Sr₈CrSn₃Pd₄O₂₄ (C2/m) by ML-HSE06 → reflectance below the gap 0.182
Na₂LiB₃H₁₈N₃ (P1̄) by ML-HSE06 → reflectance below the gap 0.0417
ordered MgTe₀.₈S₀.₂ (I4̄m2) by ML-HSE06 → reflectance below the gap 0.139
CaV2O4 (P21/c) by ML-r²SCAN+U and HSE06 → reflectance below the gap 0.138